Surrogate-model predictions

MgCu2(100) (Fd-3m)/CaSO4(010) (Cmcm) was studied in ML-r2SCAN+rVV10 (remark: this method failed a lab check: work of separation), where its work of separation per unit area equals 0.7 J m⁻².

Within ML-r2SCAN+rVV10, GaP(100) (F-43m)/Cu2ZnSnSe4(100) (I-4) is found to have a work of separation per unit area of 2.01 J m⁻².